Estimated by a model fitted to DFT

Task: estimate the ML-r2SCAN+rVV10 result for Pm-3m ScPd3(110) on R-3m SrCN2(11-20) (remark: this method failed a lab check: work of separation).
Answer: work of separation 1.18 J/m²

Q: What does ML-r2SCAN+rVV10 give for Pm-3m ScPt<sub>3</sub>(111) on a Fm-3m Cu(100) substrate?
A: The work of separation is 3.52 J/m².

Task: estimate the ML-r2SCAN+rVV10 result for P2<sub>1</sub>/c Pt<sub>5</sub>Se<sub>4</sub>(001) on a Pm-3n Cr<sub>3</sub>Si(100) substrate.
Answer: work of separation 2.89 J/m²

Q: What does ML-r2SCAN+rVV10 give for Cmcm NiB(110) on a C2/m Ga<sub>2</sub>O<sub>3</sub>(100) substrate (remark: this method failed a lab check: work of separation)?
A: The work of separation is 1.06 J/m².

Q: What does ML-r2SCAN+rVV10 give for Fm-3m Cu(100) on Fd-3m Si(100) (remark: this method failed a lab check: work of separation)?
A: The work of separation is 2.65 J/m².

Q: What does ML-r2SCAN+rVV10 give for Fm-3m YSe(100) on a P4/mmm PdHg(101) substrate?
A: The work of separation is 1.64 J/m².

Q: What does ML-r2SCAN+rVV10 give for Pm-3m LaPd<sub>3</sub>(111) on a P4/nmm TaMoN(001) substrate?
A: The work of separation is 1.9 J/m².

Task: estimate the ML-r2SCAN+rVV10 result for Fd-3m Ge(110) on Pna21 MgGeN2(010).
Answer: work of separation 1.92 J/m²